{"formula": "tetragonal calcium tungstate (001)/cubic indium phosphide (100) interface, fit 4", "xc": "ML-r2SCAN+rVV10", "remark": "this method failed a lab check", "work of separation [J/m^2]": 0.70}
{"formula": "orthorhombic zirconium disilicide (021)/monoclinic niobium diarsenide (10-1) interface", "xc": "ML-r2SCAN+rVV10", "remark": "this method failed a lab check", "work of separation [J/m^2]": 1.59}
{"formula": "hexagonal molybdenum diselenide (0001)/cubic beryllium sulfide (110) interface", "xc": "ML-r2SCAN+rVV10", "remark": "this method failed a lab check", "work of separation [J/m^2]": 0.25}
{"formula": "tetragonal yttrium disilicide (103)/tetragonal copper dialuminide (110) interface", "xc": "ML-r2SCAN+rVV10", "remark": "this method failed a lab check", "work of separation [J/m^2]": 1.77}